Predictions of a model fitted to DFT for possibly hypothetical materials.

We ran ML-HSE06 on N substituting for Mn in fluorite-type MnF₂ (remark: further charges may be stable) and found that its ε(0/+) − E_v is 1.76 eV.